Machine-learning estimates, not calculations

estimated r2SCAN+rVV10 predicts that SrZn$_2$As$_2$(10$\bar{1}$1) on a Sr$_2$NI(10$\bar{1}$1) substrate has an interfacial work of separation of 0.5 J/m². estimated r2SCAN+rVV10 predicts that Mo$_2$N(100) on a CaCd$_2$As$_2$(0001) substrate (remark: this method failed a lab check: work of separation) has an interfacial work of separation of 1.4 J/m². estimated r2SCAN+rVV10 gives CoSn$_2$(100) on a Ta(111) substrate an interfacial work of separation of 3.7 J/m². estimated r2SCAN+rVV10 predicts that InTe(100) on a TbMg(100) substrate has an interfacial work of separation of 2.2 J/m². estimated r2SCAN+rVV10 gives Y$_2$C(0001) on a NbRh$_3$(110) substrate an interfacial work of separation of 3.7 J/m². estimated r2SCAN+rVV10 predicts that the Ti-ended 211 MAX-structured Ti$_2$AlC(0001)/Ir(001) interface (remark: this method has passed no lab check, and failed one on pairs that react) has an interfacial work of separation of 7 J/m². estimated r2SCAN+rVV10 gives Pm-3m HfRu(110) on P63/mmc Tl(10-11) an interfacial work of separation of 2 J/m². estimated r2SCAN+rVV10 gives Fm-3m PaAs(100) on I-42m Cu2ZnGeSe4(001) (remark: this method failed a lab check: work of separation) an interfacial work of separation of 1.4 J/m². estimated r2SCAN+rVV10 predicts that HoTl(110) on a Ba$_3$P$_4$(100) substrate (remark: this method failed a lab check: work of separation) has an interfacial work of separation of 1.3 J/m². estimated r2SCAN+rVV10 predicts that Ta$_2$AlC(0001) on an YSF(0001) substrate (remark: this method failed a lab check: work of separation) has an interfacial work of separation of 1.3 J/m². estimated r2SCAN+rVV10 gives Nb$_3$Se$_4$(10$\bar{1}$0) on a NbO(110) substrate an interfacial work of separation of 1.4 J/m². estimated r2SCAN+rVV10 gives CoSi(110) on a MnO$_2$(110) substrate (remark: this method failed a lab check: work of separation) an interfacial work of separation of 2.1 J/m².